1. Pt2Ge on CdZnTe2(001): ML-r²SCAN energy per unit interface area 0.68 J/m²
2. Ag2Bi2PdO6 (C2/m), (001) facet, from the bulk band edges: ML-r²SCAN IP 4.19 eV